Rough figures, taken from calculations and perturbed at random

Within approximate HSE06, Cl replacing an O atom paired with substitutional Sr on the Zr sublattice in monoclinic ZrO2 (remark: Cl_O–Sr_Zr(+1) has rearranged away from the named sites; the host may rearrange around Cl_O–Sr_Zr(+1)) is found to have a thermodynamic charge transition level (+1/-1) from the valence band of 2 eV. One Cl atom in place of a host C atom adjacent to N substituting for C in 4H-SiC was studied in approximate HSE06, where its transition level above valence band (+2/+1) equals 2.16 eV. Within approximate HSE06, lanthanum in place of one hafnium atom paired with substitutional scandium on the hafnium sublattice in monoclinic HfO2 in P21/c is found to have a charge-conserving binding energy for La_Hf(-1) + Sc_Hf(-1) → La_Hf–Sc_Hf(-2) of -0.23 eV. In occupying one Si site adjacent to the Bi_Si substitutional defect in diamond cubic Si in Fd-3m was studied in approximate HSE06, where its neutral complex dissociation energy equals 1.58 eV. Within approximate HSE06, mobile interstitial Ge in charge state +4 in HfSiO4 in I41/amd (zircon-type) (remark: r2SCAN's barrier changed by +0.46 eV from the smaller supercell to the larger, so it may not be converged in the cell's size) is found to have a hopping barrier for long-range diffusion (along [0 0 1]) of 1.43 eV. Within approximate HSE06, the La-on-Al substitution as a nearest neighbour of C substituting for Al in α-Al2O3 (remark: C_Al–La_Al(+3) may not be converged; the host may rearrange around C_Al–La_Al(+3)) is found to have a ε(+3/+2) above the valence band maximum of -0.02 eV. The B_C-Ge_C complex in diamond was studied in approximate HSE06, where its equilibrium binding energy at the valence band's top equals 1.02 eV. The oxygen vacancy beside substitutional nitrogen on the oxygen sublattice in MgO in Fm-3m was studied in approximate HSE06, where its +1/0 level, VBM-referenced equals 3.32 eV. Within approximate HSE06, a N_O substitution next to a vacant zinc site in InGaZnO4 in P2/m (an ordered alloy) (remark: the host may rearrange around N_O–v_Zn(+5); N_O–v_Zn(+5) may not be converged; N_O–v_Zn(+3) can rearrange into a lower defect; the host may rearrange around N_O–v_Zn(+3); N_O–v_Zn can rearrange into a lower defect) is found to have a +5/+3 charge-state transition energy above the VBM of 1.08 eV. Within approximate r2SCAN, Ti migration by the interstitial mechanism in ZrSiO4 in I41/amd (zircon-type, charge +4) (remark: In r2SCAN a form with the displaced host atom further from the guest, or the host further rearranged, lies up to 0.6 eV below the lowest compact form) is found to have a migration barrier (along [0 0 1]) of 0.56 eV. The Cl_O-Hf_Ga complex in β-Ga2O3 in C2/m was studied in approximate HSE06 (remark: the host may rearrange around Cl_O–Hf_Ga(0); at or just beyond a band edge in HSE06), where its transition level above valence band (+2/0) equals 4.87 eV. Migration of interstitial H in BN in P63/mmc (hexagonal, charge +1) was studied in approximate r2SCAN, where its activation energy for migration (within the (0 0 1) plane) equals 0.35 eV. Within approximate HSE06, a complex of N on the As site and interstitial H in zinc-blende GaAs in F-43m (remark: the host may rearrange around N_As–H_i(-1)) is found to have a position of the 0/-1 level above the VBM of 0.84 eV. Cd on In's site next to a vacancy of In in zinc-blende InP in F-43m was studied in approximate HSE06 (remark: Cd_In–v_In can rearrange into a lower defect; v_In can rearrange into a lower defect), where its binding energy of the -3 complex equals -0.44 eV. Within approximate HSE06, a tungsten atom occupying a hafnium site beside substitutional lanthanum on the hafnium sublattice in HfZrO4 in Pc (an ordered alloy) is found to have an energy released by the reaction La_Hf(0) + W_Hf(+2) → La_Hf–W_Hf(+2) of 0.25 eV. F on O's site next to a vacancy of Ge in rutile GeO2 was studied in approximate HSE06 (remark: the host may rearrange around F_O–v_Ge(0); F_O–v_Ge can rearrange into a lower defect; v_Ge(0) can rearrange into a lower defect; the host may rearrange around v_Ge(0); v_Ge can rearrange into a lower defect), where its charge-neutral pair binding energy equals 4.21 eV. Within approximate HSE06, P on the Si sublattice and one P atom in place of a host Si atom on neighbouring sites in orthorhombic Si2N2O is found to have a binding energy of the pair in charge state +2 of -1.47 eV. Within approximate HSE06, F at a site normally held by N directly beside interstitial H in hexagonal GaN is found to have a binding energy in the neutral charge state of 1.93 eV. Within approximate HSE06, a nearest-neighbor pair of a Cu_i interstitial and carbon at an oxygen site in α-quartz SiO2 (remark: the host may rearrange around C_O–Cu_i(-3); C_O–Cu_i(-3) may not be converged) is found to have a -1/-3 ionization level above the VBM of 7.41 eV. Within approximate HSE06, the nearest-neighbour configuration of a single Ga atom replacing Ge and the Ga-on-Ge substitution in diamond-cubic Ge in Fd-3m is found to have a binding energy of the -2 complex of -0.68 eV.